Approximate values from a learned model for real and hypothetical materials (not calculations)

LiInS2 in R3m by ML-r2SCAN and r2SCAN+rVV10 -> static dielectric constant 12.2
Sr₂Mg₂B₂TeO₁₀ in Cmce by ML-r2SCAN -> static dielectric constant 10.1